1. rhombohedral SrMnO₂ (space group R-3m), (10-11) surface plane: ML-RPBE CO adsorption energy (RPBE) -0.53 eV
2. cubic AuCo₂Te₄ (space group Fd-3m), (100) surface plane: ML-RPBE H adsorption energy (RPBE) 0.16 eV
3. orthorhombic W₄Ni (space group Fmmm), (001) surface plane: ML-RPBE H adsorption energy (RPBE) -0.66 eV
4. monoclinic ordered NiSn₀.₇₅Si₀.₂₅ (space group P2₁/m), (10-1) surface plane: an ML model of the study of adsorption in HSE06+D4 (starting from r2SCAN's structures) adsorption energy ΔE_H calculated with HSE06+D4 -0.57 eV
5. trigonal Zr₃Mn₄B₁₆Mo₉C₆ (space group P3m1), (0001) surface plane: ML-RPBE H adsorption energy (RPBE) -0.24 eV
6. tetragonal YRu₄B₄ (space group P4₂/nmc), (001) surface plane: ML-RPBE C adsorption energy (RPBE) 1.66 eV
7. orthorhombic KNaTiS₃ (space group Cmcm), (021) surface plane: ML-BEEF-vdW, on RPBE's structures E_ads(O) from BEEF-vdW 1.22 eV
8. cubic Ca₂SiO₄ (space group Fd-3m), (100) surface plane: an ML model of the study of adsorption in HSE06 (starting from r2SCAN's structures) E_ads of OH (HSE06) 0.95 eV
9. LaSi2 (space group I41/amd), (110) surface: ML-RPBE Cl adsorption energy (RPBE) -1.59 eV
10. monoclinic Zr₃TaN₂ (space group P2₁/m), (001) surface plane: an ML model of the study of adsorption in HSE06 (starting from r2SCAN's structures) DFT-HSE06 adsorption energy of atomic oxygen -3.06 eV
11. cubic CsIn₅O₈ (space group F-43m), (100) surface plane: ML-RPBE O adsorption energy (RPBE) 3.14 eV
12. YPd2Pb (space group Fm-3m), (210) surface: an ML model of the study of adsorption in HSE06 (starting from r2SCAN+rVV10's structures) DFT-HSE06 adsorption energy of atomic hydrogen -0.44 eV
13. cubic Ga₃Mn (space group Pm-3m), (110) surface plane: ML-r2SCAN adsorption energy E_ads of S at the r2SCAN level -1.23 eV
14. orthorhombic V₇RuB₁₆ (space group Pmma), (100) surface plane: ML-BEEF-vdW, on RPBE's structures E_ads(H) from BEEF-vdW -0.67 eV
15. orthorhombic Sc₂Ag₃Sn₃ (space group Pmmm), (001) surface plane: ML-RPBE O adsorption energy (RPBE) -0.97 eV
16. hexagonal Ca₈ZnIrRu₃Au₃ (space group P6₃mc), (10-10) surface plane: ML-RPBE H adsorption energy (RPBE) -0.56 eV
17. Hf6Nb7C12 (space group R-3), (10-14) surface: ML-r2SCAN NH₃ adsorption energy (r2SCAN) -1.03 eV
18. Ti₃GaC₂ MAX phase, (10-10) surface plane: ML-RPBE CH₃ adsorption energy (RPBE) 0.32 eV
19. orthorhombic Be₄MnO₅ (space group Immm), (010) surface plane: ML-RPBE H adsorption energy (RPBE) 1.00 eV
20. tetragonal Sm₂Fe₃CoBi₂Ir₂ (space group P4mm), (201) surface plane: an ML model of the study of adsorption in HSE06+D4 (starting from r2SCAN's structures) ΔE_ads(CO) at the HSE06-D4 level -2.39 eV
21. tetragonal Rh₃IrIn₄ (space group P4/mmm), (110) surface plane: ML-RPBE N adsorption energy (RPBE) 0.64 eV
22. rhombohedral Ti₄NbN₂ (space group R-3m), (0001) surface plane: an ML model of the study of adsorption in HSE06+D4 (starting from r2SCAN's structures) adsorption energy ΔE_F calculated with HSE06+D4 -3.15 eV
23. cubic ZrVRe₂ (space group Fm-3m), (110) surface plane: ML-RPBE N adsorption energy (RPBE) -2.00 eV
24. hexagonal Mn₂InC (space group P6₃/mmc), (0001) surface plane: ML-RPBE CH₃ adsorption energy (RPBE) 0.34 eV
25. Ta3Ru2Os (space group Cmmm), (010) surface: ML-RPBE H adsorption energy (RPBE) -0.65 eV
26. rhombohedral BiMg₂ZrO₆ (space group R3), (0001) surface plane: ML-RPBE CO adsorption energy (RPBE) -0.35 eV
27. trigonal AgSb₁₄S₉ (space group P-3m1), (0001) surface plane: ML-RPBE CO adsorption energy (RPBE) -0.04 eV
28. TiFeC3 (space group Cmcm), (010) surface: ML-r2SCAN adsorption energy E_ads of O at the r2SCAN level 0.35 eV
29. monoclinic Ba₃ScAs₃ (space group P2₁/c), (010) surface plane: ML-RPBE H adsorption energy (RPBE) 0.31 eV
30. monoclinic Cu₂CaSnSe₂S₂ (space group C2), (20-1) surface plane: an ML model of the study of adsorption in HSE06 (starting from r2SCAN+rVV10's structures) E_ads of CO (HSE06) -0.57 eV
31. trigonal Mn₃SiGe₂ (space group P-3m1), (01-11) surface plane: ML-r2SCAN adsorption energy E_ads of H at the r2SCAN level -0.28 eV
32. orthorhombic Ti₅C₄O (space group Immm), (103) surface plane: ML-RPBE CO adsorption energy (RPBE) -0.73 eV